Approximate values from a learned model for real and hypothetical materials.

At the ML-r2SCAN+rVV10 level, Sr2P7Br (space group P2_1/m) shows a m_h* of 1.23 m0.
At the ML-r²SCAN level, Cu2La5 (space group C2/c) shows a ΔH_f of -0.08 eV per atom.
According to ML-r²SCAN, amorphous Se55Ga32As13 (remark: a learned potential made the glass) has a static relative permittivity of 11.7.
At the ML-r2SCAN+rVV10 level, a neutral vacant Cu site in CuYCs3Sb6 (space group P3) (Cu-rich) shows an energy of formation of 0.70 eV.
At the ML-r2SCAN with hybrid band edges level, the 4H-SiC–Sc0.6Mg0.4O0.95N0.24 interface (remark: a learned potential made the glass; this method failed a lab check) shows an electron barrier height of 0.22 eV.
At the ML-r2SCAN with HSE06 band edges level, interstitial N in ScCa3N3 (space group P2_1/c) (in the growth that favours it most) (remark: further charges may be stable) shows a defect formation energy with E_F halfway between the VBM and CBM of 1.66 eV.
According to ML-r²SCAN, Sr6Ti6Re2Pd7 (space group Pmm2) has a ΔH_f of -0.38 eV per atom.
According to ML-r²SCAN, the (001) face of BeBa2Te3 (space group Pnma) has a surface energy σ of 0.34 J/m^2.
According to ML-r²SCAN, Hf50Si37Ni13 glass (remark: a learned potential made the glass) has a mass per unit volume of 10.64 g cm⁻³.
According to ML-HSE, Zn3SbI3 (space group Pm) has a predicted energy band gap of 1.94 eV.
According to ML-r2SCAN with HSE06 band edges, Mn at the Sc position in ScAgSe2 (space group P-3m1) (remark: further charges may be stable) has a (0/+) CTL above the VBM of 0.16 eV.
According to ML-r²SCAN, LaY2Zr3NiC7 (space group P-6m2) has a bulk modulus K of 160 GPa.
At the ML-r2SCAN+U level, ScAl2MoO6 (space group P-3m1) shows a m_e* of 2.73 m0.
At the ML-HSE level, Fe3BiO6 (space group C2/c) shows a high-frequency dielectric constant ε_∞ of 5.54.
At the ML-r2SCAN and r2SCAN+rVV10 level, AlBeBON2 (space group R3m) shows a static k value of 8.9.
At the ML-HSE06+SOC level, AlAs0.875Sb0.125/In0.8125Al0.1875As0.25P0.75 on InP(001) (remark: this method failed a lab check) shows a conduction band step from AlAs0.875Sb0.125 to In0.8125Al0.1875As0.25P0.75 of -0.23 eV.